Neural-network predictions for real and hypothetical materials (not first-principles results).

Calculations on a (0001)-oriented surface of NiTa2Se4 in P-3m1, trigonal with ML-r2SCAN+rVV10 yield a work function of 5.4 eV.